- tetragonal O<sub>10</sub>SbV<sub>3</sub>(110) (space group P4/n), from the bulk band edges: ML-r2SCAN ionization potential 8.2 eV
- CsNaThO3 (space group P21/m), (012) surface, from the bulk band edges: ML-r2SCAN+rVV10 ionization potential 3.8 eV
- tetragonal O<sub>4</sub>PtTa(110) (space group I4<sub>1</sub>md), from the bulk band edges: ML-r2SCAN ionization potential 6.5 eV
- Sr5S3O14 (space group Cmce), (110) surface, from the bulk band edges: ML-HSE06 ionization potential 6.6 eV
- tetragonal AsCd<sub>2</sub>Cs<sub>2</sub>P(100) (space group P4mm), from the bulk band edges: ML-r2SCAN+rVV10 ionization potential 3.0 eV
- NiO (space group Fm-3m), (210) surface, from the bulk band edges: ML-HSE06 ionization potential 5.9 eV
- orthorhombic FeO<sub>3</sub>Sb(001) (space group Pnma), from the bulk band edges: ML-r2SCAN+U ionization potential 5.5 eV
- monoclinic Na<sub>2</sub>NpS<sub>3</sub>(20-3) (space group C2/m), from the bulk band edges: ML-r2SCAN ionization potential 4.8 eV
- monoclinic Ga<sub>2</sub>Ni<sub>7</sub>O<sub>10</sub>(110) (space group Cm), from the bulk band edges: ML-HSE06 ionization potential 6.1 eV
- tetragonal Cd<sub>2</sub>Hg<sub>2</sub>Te<sub>5</sub>Zn(116) (space group I-4m2), from the bulk band edges: ML-HSE06 ionization potential 5.4 eV
- monoclinic As<sub>2</sub>CuNi<sub>2</sub>O<sub>8</sub>(110) (space group P2<sub>1</sub>/c), from the bulk band edges: ML-r2SCAN+U ionization potential 7.8 eV
- triclinic C<sub>30</sub>H<sub>24</sub>CoN<sub>8</sub>O<sub>10</sub>(001) (space group P-1), from the bulk band edges: ML-r2SCAN+rVV10 ionization potential 5.0 eV
- monoclinic Li<sub>2</sub>MnO<sub>3</sub>(001) (space group C2/m), from the bulk band edges: ML-r2SCAN+U ionization potential 4.1 eV
- Ra2VN3 (space group Cmce), (010) surface, from the bulk band edges: ML-r2SCAN ionization potential 1.9 eV
- orthorhombic K<sub>2</sub>SiZn(001) (space group Cmcm), from the bulk band edges: ML-HSE06 ionization potential 2.0 eV
- monoclinic F<sub>6</sub>ORa<sub>2</sub>Ti(010) (space group Cc), from the bulk band edges: ML-r2SCAN ionization potential 7.6 eV
- tetragonal AlGaSb<sub>2</sub>(001) (space group I-42d), from the bulk band edges: ML-HSE06 ionization potential 5.0 eV
- rhombohedral MgTe<sub>4</sub>Zn<sub>3</sub>(11-20) (space group R-3), from the bulk band edges: ML-r2SCAN ionization potential 5.5 eV
- triclinic BF<sub>5</sub>Ni(001) (space group P1), from the bulk band edges: ML-r2SCAN+U ionization potential 9.5 eV
- monoclinic CaGeO<sub>8</sub>P<sub>2</sub>(11-2) (space group C2/m), from the bulk band edges: ML-HSE06 ionization potential 9.1 eV
- tetragonal BeCdTe<sub>2</sub>(102) (space group I-42d), from the bulk band edges: ML-r2SCAN+rVV10 ionization potential 5.5 eV
- cubic Mg<sub>4</sub>N<sub>12</sub>OP<sub>6</sub>(100) (space group I-43m), from the bulk band edges: ML-r2SCAN ionization potential 6.4 eV
- orthorhombic Ca<sub>4</sub>NPSe(130) (space group Cmcm), from the bulk band edges: ML-HSE06 ionization potential 3.1 eV
- monoclinic As<sub>2</sub>CO<sub>8</sub>Sr(310) (space group C2/m), from the bulk band edges: ML-HSE06 ionization potential 8.8 eV